Surrogate-model predictions for possibly hypothetical materials (not first-principles results)

ML-r2SCAN+rVV10 run on NiAl(110) contact to BiOCl monolayer finished: unrelaxed work of separation W_sep = 0.3 J m-2
ML-DD-RSH-CAM run on RuAgO3 [No. 167], Y at the Ru position (YRu) (remark: further charges may be stable) finished: (0/+) defect level above the top of the valence band = 0.6 eV
ML-r²SCAN run on A15 niobium, dilute Al impurity finished: solution energy relative to the elemental solute = -0.9 eV
ML-r²SCAN run on HgNbF7 [P21/c] finished: shear modulus G = 10 GPa
ML-HSE06 run on Ba4Sb2O9 [P63/m], F on O's site (remark: further charges may be stable) finished: (0/+) defect level above the top of the valence band = 3.7 eV
ML-r²SCAN run on amorphous Al0.56Si0.39La0.05Ox (remark: a learned potential made the glass) finished: predicted band gap (tail states included) = 4.3 eV
ML-r²SCAN run on Cs3K3Ag2S4 [Ibam] finished: clamped-ion permittivity ε∞ computed with the r2SCAN functional = 3.7
ML-r2SCAN+rVV10 with HSE06 band edges run on P63/mmc Re(0001) on I4/mmm Dy2O2Te(101) (remark: this method failed a lab check; 4f levels left out) finished: Schottky barrier height for electrons = 0.5 eV
ML-HSE06 run on La2NaTe4 [No. 11] finished: predicted band gap Eg = 0.0 eV
ML-r2SCAN and r2SCAN+rVV10 run on Cd5Se4S [No. 160] finished: electronic contribution to the dielectric constant = 6.3
ML-r²SCAN run on AuZnPd6 [No. 5] finished: formation energy = -0.2 eV per atom
ML-r2SCAN+rVV10 run on B6H11Si3 [C2/c] finished: average electron effective mass = 2.3 m_0
ML-r2SCAN+rVV10 with HSE06 band edges run on defect chalcopyrite ZnIn2Se4(100)/rhombohedral KPrO2(0001) junction (remark: 4f levels left out) finished: valence band lineup (ZnIn2Se4 measured from KPrO2) = -1.2 eV
ML-r²SCAN run on Fe2In3CrMg5YB2 [No. 166] finished: formation energy = -0.1 eV per atom
ML-r²SCAN run on Zn3Cu on amorphous SiO2 (remark: a learned potential made the glass) finished: unrelaxed work of separation = 0.1 J m-2
ML-r2SCAN+rVV10 with HSE06 band edges run on monolayer GeS on VSe2 (remark: this method failed a lab check) finished: Schottky barrier height for electrons = 1.9 eV
ML-r²SCAN run on CoTiB2 [No. 63] finished: predicted band gap Eg = 0.0 eV
ML-r2SCAN+rVV10 with HSE06 band edges run on Co(0001) contact to TiS3 monolayer (remark: this method failed a lab check) finished: Schottky barrier height for electrons = 0.1 eV
ML-PBEsol run on CrCaN2 [No. 43] finished: electrical resistivity at 300 K = 118 uOhm cm
ML-r²SCAN run on Na4KF5(21-1) surface [No. 12] finished: surface energy per unit area = 0.4 J m-2
ML-r²SCAN run on Sn2RuSr(014) surface [No. 11] finished: work function φ = 3.7 eV
ML-r²SCAN run on Nb7Zr(100) surface [No. 123] finished: surface energy per unit area = 2.1 J m-2
ML-r²SCAN run on V2H on Ga2AsP(001) finished: interfacial energy = 0.6 J m-2
ML-HSE06 run on MgAs2S4 [No. 4] finished: predicted band gap Eg = 2.1 eV